Estimates, from a fitted model

For each compound: ML-estimated melting point [K]; ML-estimated bulk modulus [GPa]; ML-estimated heat of formation [eV/atom]; ML-estimated volume per atom [Å^3]; ML-estimated highest phonon frequency [wavenumbers]
Ti2.92Hf0.08SiSn2 | 1700 118 -0.57 18.1 385
CdRe6S14I2Cl14 | 690 17.6 -0.59 25 555
Ba5Zr2F18 | 1300 54 -4.17 15.3 548
Mg8Ni4Si | 1100 74 -0.25 16.9 357
CeIn | 1500 52 -0.58 30 125
bromine monofluoride | 250 9.6 -0.58 22 485
LiBiTe2 | 1000 30.4 -0.54 29 203
Nb2Te | 2000 104 -0.35 20 238
lithium thiocyanate | 550 14.8 -0.39 17.7 2142
Cd2SiS4 | 1300 47.4 -0.82 23 534
K2Sn(PS3)2 | 830 18.2 -0.78 26 574
gold triiodide | 500 13.0 -0.06 38 183
K2LaF5 | 1200 41.9 -3.74 17.3 384
PtC2N2 | 650 27.3 0.29 16.9 2688
CsBiO2 | 1000 24.2 -1.44 24 577
Ge0.92Si0.08Cl4 | 260 7.8 -1.11 30 535